Estimated by a model fitted to DFT

[estimated r2SCAN+rVV10] P3121 BaZnO2(01-12)/Imma Zn2SnO4(001) [spinel (100)] stack: work of separation = 1.9 J/m²
[estimated r2SCAN+rVV10] Fm-3m LaS(100)/I4/mmm TiAl3(001) stack: work of separation = 1.6 J/m²
[estimated r2SCAN+rVV10] P-6m2 MoC(10-10) on I4/mmm TiGa3(112): work of separation = 3.3 J/m²
[estimated r2SCAN+rVV10] P63/mmc Cd(10-11)/Im-3m Na(110) stack: work of separation = 0.9 J/m²